Surrogate-model predictions for materials that may not exist

Crystal & Space group & Theory & Result \\
\hline
tetragonal Fe$_2$PtAu & P4/mmm & ML-r2SCAN & product of resistivity and mean free path 9.3 ×10⁻¹⁶ Ω m² \\
triclinic Mn$_4$AlSnAg & P1 & ML-r2SCAN & magnetic energy difference ΔE = E$_{other}$ − E$_{FM}$ (lowest-energy other order) -76 meV per magnetic atom \\